Estimates from a network trained on simulations for possibly hypothetical materials:

When amorphous Al32As20Se48 is calculated with ML-r2SCAN+rVV10 (remark: a learned potential made the glass), the density is 4.0 g/cm³.
When amorphous iron-germanium-phosphorus (62 at.% Fe, 7 at.% Ge and 31 at.% P) is calculated with ML-r2SCAN (remark: a learned potential made the glass), the density is 6.7 g/cm³.
We ran ML-r2SCAN on amorphous nickel-zirconium-silicon (66 at.% Ni, 13 at.% Zr and 21 at.% Si) (remark: a learned potential made the glass) and found that its density is 7.7 g/cm³.
When amorphous cobalt-yttrium-boron (85 at.% Co, 7 at.% Y and 8 at.% B) is calculated with ML-r2SCAN (remark: a learned potential made the glass), the density is 8.1 g/cm³.
When amorphous iron-titanium-boron (72 at.% Fe, 15 at.% Ti and 13 at.% B) is calculated with ML-r2SCAN (remark: a learned potential made the glass), the density is 6.9 g/cm³.
When melt-quenched amorphous Si-B-Hf-O (cation ratio Si:B:Hf = 74:14:12) is calculated with ML-r2SCAN+rVV10 (remark: a learned potential made the glass), the density is 2.9 g/cm³.
We ran ML-r2SCAN on amorphous cobalt-hafnium-boron (64 at.% Co, 16 at.% Hf and 20 at.% B) (remark: a learned potential made the glass) and found that its density is 10.1 g/cm³.
When melt-quenched amorphous W-Ta-O (cation ratio W:Ta = 62:38) is calculated with ML-r2SCAN+rVV10 (remark: a learned potential made the glass), the density is 6.0 g/cm³.
We ran ML-r2SCAN+rVV10 on melt-quenched amorphous Ge-Ta-O (cation ratio Ge:Ta = 63:37) (remark: a learned potential made the glass) and found that its density is 5.3 g/cm³.
We ran ML-r2SCAN+rVV10 on amorphous Si54Ge21S25 (remark: a learned potential made the glass) and found that its density is 3.2 g/cm³.
We ran ML-r2SCAN on amorphous iron-cobalt-niobium-boron (57 at.% Fe, 17 at.% Co, 16 at.% Nb and 10 at.% B) (remark: a learned potential made the glass) and found that its density is 8.0 g/cm³.
We ran ML-r2SCAN+rVV10 on amorphous In50Ge26Sn12Zn12 oxide (remark: a learned potential made the glass) and found that its density is 6.1 g/cm³.
When melt-quenched amorphous Ti-W-Ge-O (cation ratio Ti:W:Ge = 43:40:17) is calculated with ML-r2SCAN+rVV10 (remark: a learned potential made the glass), the density is 4.7 g/cm³.
We ran ML-r2SCAN+rVV10 on melt-quenched amorphous Mg22.5Si22.5O29.7N25.3 (remark: a learned potential made the glass) and found that its density is 2.9 g/cm³.
We ran ML-r2SCAN+rVV10 on amorphous Si67Y26Al7 oxide (remark: a learned potential made the glass) and found that its density is 3.1 g/cm³.
We ran ML-r2SCAN+rVV10 on melt-quenched amorphous B21.3Al20.5O49.5N8.7 (remark: a learned potential made the glass) and found that its density is 2.6 g/cm³.